1. orthorhombic Y$_2$MoO$_6$ (P2$_1$2$_1$2$_1$), Y vacancy (VY), at the allowed chemical potentials that minimize its formation energy: ML-r2SCAN with HSE06 band edges (remark: further charges may be stable) charge-state -1 formation energy (E$_F$ at the VB maximum) 6.55 eV
2. monoclinic aluminum niobate (P2/c): ML-DFT-r2SCAN predicted direct-gap volume deformation potential a$_V$ -2.35 eV
3. orthorhombic BaIn$_2$O$_4$ (Cmc2$_1$): ML-DFT-r2SCAN n 2.05
4. orthorhombic Ga$_3$OC$_2$ (Immm): ML-DFT-r2SCAN stiffness matrix element C$_{66}$ 89.2 GPa